Surrogate-model predictions

Within ML-r2SCAN+rVV10, the PrMg(110)/rhombohedral gallium oxide (011̄2) interface (remark: this method failed a lab check: work of separation) is found to have a work of separation of 2.35 J/m².

Within ML-r2SCAN+rVV10, the BaNbO₃(110)/lead fluorobromide (001) interface (remark: this method failed a lab check: work of separation) is found to have a work of separation of 0.47 J/m².

Within ML-r2SCAN+rVV10, the Ca₃BiN(100)/ScAlN₂(010) [wurtzite (10-10)] interface is found to have a work of separation of 1.76 J/m².

the YCo₅(101̄0)/LaCuO₂(011̄2) interface was studied in ML-r2SCAN+rVV10 (remark: this method failed a lab check: work of separation), where its work of separation equals 1.43 J/m².

the lead(100)/dinickel boride (211) interface was studied in ML-r2SCAN+rVV10, where its work of separation equals 2.2 J/m².

Within ML-r2SCAN+rVV10, P63mc Ru7B3(10-10) on P42/mnm MoO2(001) is found to have a work of separation of 2.68 J/m².

Within ML-r2SCAN+rVV10, the terbium arsenide (100)/TmAu(100) interface is found to have a work of separation of 2.12 J/m².

the barium stannate (110)/calcium peroxide (001) interface was studied in ML-r2SCAN+rVV10, where its work of separation equals 0.79 J/m².

the ruthenium(0001)–ruthenium monosilicide (110) interface was studied in ML-r2SCAN+rVV10 (remark: this method has passed no lab check, and failed one on pairs that react), where its work of separation equals 4.81 J/m².

Within ML-r2SCAN+rVV10, the Y₅Ge₃(0001)/Nb₆C₅(110) interface is found to have a work of separation of 3.12 J/m².

Within ML-r2SCAN+rVV10, Fd-3m LaRh2(111) on Pm-3m ZrIr3(100) is found to have a work of separation of 3.79 J/m².

the tantalum hemicarbide (0001)/HoHg(111) interface was studied in ML-r2SCAN+rVV10, where its work of separation equals 3.33 J/m².

the scandium trialuminide (100)/SrHg(100) interface was studied in ML-r2SCAN+rVV10, where its work of separation equals 2.11 J/m².

the FeAl₃Si₂(001)/monoclinic gallium oxide (100) interface was studied in ML-r2SCAN+rVV10 (remark: this method failed a lab check: work of separation), where its work of separation equals 1.54 J/m².

the SmRh(100)/dimolybdenum nitride (001) interface was studied in ML-r2SCAN+rVV10, where its work of separation equals 3.85 J/m².

Within ML-r2SCAN+rVV10, the Ag₂GeS₃(100)/lutetium nitride (100) interface is found to have a work of separation of 0.76 J/m².

the ErMg(100)/Hf₂Ge(112) interface was studied in ML-r2SCAN+rVV10, where its work of separation equals 2.79 J/m².

Within ML-r2SCAN+rVV10, the nickel arsenide (101̄1)/HoTl(100) interface is found to have a work of separation of 3.46 J/m².

the lutetium(101̄1)/LaZn₅(101̄0) interface was studied in ML-r2SCAN+rVV10, where its work of separation equals 2.79 J/m².

Within ML-r2SCAN+rVV10, the bcc tungsten(111)/gallium phosphide (110) interface (remark: this method failed a lab check: work of separation) is found to have a work of separation of 2.96 J/m².

Pm-3m ScPd3(111) on Pm-3m Pd3Sn(100) was studied in ML-r2SCAN+rVV10, where its work of separation equals 3.41 J/m².

Within ML-r2SCAN+rVV10, the nickel(100)/trichromium silicide (100) interface is found to have a work of separation of 4.76 J/m².

Within ML-r2SCAN+rVV10, the magnesium(101̄0)/aluminum nitride (0001)A interface (remark: this method failed a lab check: work of separation) is found to have a work of separation of 2.86 J/m².

the KInTe₂(211)/indium monoselenide (0001) [P6₃/mmc] interface was studied in ML-r2SCAN+rVV10, where its work of separation equals 0.21 J/m².

Within ML-r2SCAN+rVV10, P63/mmc Re(0001) on I41md TaAs(001) is found to have a work of separation of 5.3 J/m².

the magnesium diboride (101̄1)/TaRuSb(110) interface was studied in ML-r2SCAN+rVV10 (remark: this method failed a lab check: work of separation), where its work of separation equals 2.67 J/m².

Within ML-r2SCAN+rVV10, the iron palladium (001)/strontium titanate (110) interface (remark: this method failed a lab check: work of separation) is found to have a work of separation of 1.9 J/m².

Within ML-r2SCAN+rVV10, the pentaniobium trisilicide (100)/rubidium bromide (100) interface (remark: this method failed a lab check: work of separation) is found to have a work of separation of 0.65 J/m².

Within ML-r2SCAN+rVV10, the hafnium digermanide (010)/Nb₂AlC(0001) interface is found to have a work of separation of 4.56 J/m².

Within ML-r2SCAN+rVV10, the vanadium aluminum carbide (0001)/Y₅Ge₃(0001) interface is found to have a work of separation of 3.35 J/m².

the scandium diboride (101̄1)/La₂BiO₂(103) interface was studied in ML-r2SCAN+rVV10, where its work of separation equals 1.82 J/m².

Within ML-r2SCAN+rVV10, RuAl(110) on Al2SiO5(001) (andalusite structure) (remark: this method failed a lab check: a work of adhesion's change between two substrates) is found to have a work of separation of 1.19 J/m².